A fitted model's guesses for materials that may not exist (not simulated directly).

Formula; Space group; Theory; Remark; Top optical phonon [cm-1]
Ba₄O₆Pd; No. 167; ML-DFT (r2SCAN); without LO-TO splitting; 495
Cd₂GeTe₄; No. 82; ML-HSEsol; without LO-TO splitting; 227
Mg₆O₈W; No. 65; ML-DFT (r2SCAN); without LO-TO splitting; 684
Cd₂OTi₄; No. 12; ML-DFT (r2SCAN); without LO-TO splitting; 479
As₆SSi₃SnZn₃; No. 146; ML-r2SCANh; without LO-TO splitting; 445
AuCl₂Ga; No. 166; ML-HSEsol; without LO-TO splitting; 354
Se₄Ti₂Zr; No. 12; ML-DFT (r2SCAN); without LO-TO splitting; 288
AcO₁₂PrS₃; No. 14; ML-DFT (r2SCAN); without LO-TO splitting; 1277
GdTaO4; P2/c; ML-DFT (r2SCAN); without LO-TO splitting; 811
BO₃Sc; No. 2; ML-PBE0; without LO-TO splitting; 1355
GaSe₅Tb₃Tl; No. 59; ML-DFT (r2SCAN); without LO-TO splitting; 221
CaGeOS₂; No. 19; ML-DFT (r2SCAN); without LO-TO splitting; 784